LiC(011)/Sb<sub>2</sub>Te<sub>3</sub>(0001) heterojunction by ML-r2SCAN+rVV10 with HSE06 band edges -> barrier height for holes going from LiC to Sb<sub>2</sub>Te<sub>3</sub> -1.69 eV
PaNiAg<sub>4</sub> [Pmmn, No. 59] by ML-DFT (r2SCAN) -> predicted energy gap 0.00 eV
In0.625Al0.25Ga0.125As/In0.0625Ga0.9375As0.9375P0.0625 on InP(110) by ML-HSE06+SOC (remark: this method failed a lab check) -> barrier height for electrons going from In<sub>0.625</sub>Al<sub>0.25</sub>Ga<sub>0.125</sub>As to In<sub>0.0625</sub>Ga<sub>0.9375</sub>As<sub>0.9375</sub>P<sub>0.0625</sub> -0.21 eV
Pt(111) on MgO(110) (rock salt structure) by ML-r2SCAN+rVV10 with HSE06 band edges -> electron Schottky barrier 3.63 eV
60Nb<sub>2</sub>O<sub>5</sub>·40BaO glass by ML-r2SCAN+rVV10 (remark: a learned potential made the glass) -> energy of formation ΔE<sub>f</sub> -3.01 eV atom⁻¹
P-doped Pt at 400 K by ML-DFT (r2SCAN) -> grain-boundary segregation free energy ΔG<sub>seg</sub> -1.49 eV
Ag<sub>2</sub>MgHf<sub>3</sub>O<sub>8</sub> [P4<sub>3</sub>32, No. 212], (100) facet by ML-DFT (r2SCAN) -> ionisation energy 5.26 eV
F-43m YNiSb(110) on Pm-3m LaZn(110) by ML-r2SCAN+rVV10 (remark: this method failed a lab check) -> work of separation per unit area 2.18 J m-2
β-In<sub>0.5</sub>Al<sub>0.5</sub>GaO<sub>3</sub>/β-Al<sub>1.25</sub>In<sub>0.5</sub>Ga<sub>0.25</sub>O<sub>3</sub> interface, strained to β-Al<sub>0.25</sub>Ga<sub>1.75</sub>O<sub>3</sub> (−201) by an ML model of a dielectric-dependent hybrid+SOC (remark: this method failed a lab check) -> barrier height for holes going from β-Al<sub>0.5</sub>In<sub>0.5</sub>GaO<sub>3</sub> to β-Al<sub>1.25</sub>In<sub>0.5</sub>Ga<sub>0.25</sub>O<sub>3</sub> 0.32 eV
Ba<sub>2</sub>Zn<sub>2</sub>O<sub>2</sub>SeS [P3m1, No. 156] by ML-hybrid DFT (HSE06) -> electronic contribution to the dielectric constant 4.49
W<sub>9</sub>Re<sub>2</sub>N<sub>18</sub> [P-62m, No. 189], Va<sub>N</sub><sup>0</sup> defect, N-rich growth conditions by ML-DFT (r2SCAN) -> formation enthalpy 1.03 eV
KAlF<sub>4</sub>(001)/triclinic HfZrO<sub>4</sub>(001) [baddeleyite (001)] heterojunction by ML-r2SCAN+rVV10 with HSE06 band edges -> barrier height for holes going from KAlF<sub>4</sub> to HfZrO<sub>4</sub> -0.12 eV
C<sub>16</sub>H<sub>16</sub>ClF<sub>3</sub>O<sub>2</sub> [P2<sub>1</sub>, No. 4] by ML-r2SCAN+rVV10 -> electron effective mass m* 7.8 m_e
Y<sub>7</sub>Cu<sub>8</sub>Se<sub>8</sub>S<sub>5</sub> [Imm2, No. 44] by ML-DFT (r2SCAN) -> G 38.5 GPa
31.1Al<sub>2</sub>O<sub>3</sub>·48.5SiO<sub>2</sub>·20.5La<sub>2</sub>O<sub>3</sub> glass by ML-DFT (r2SCAN) (remark: a learned potential made the glass) -> per-atom formation energy -3.26 eV atom⁻¹
65SiO<sub>2</sub>·35ZrO<sub>2</sub> glass by ML-r2SCAN with HSE06's shift (remark: a learned potential made the glass; this method failed a lab check) -> predicted Tauc gap energy E<sub>T</sub> 5.80 eV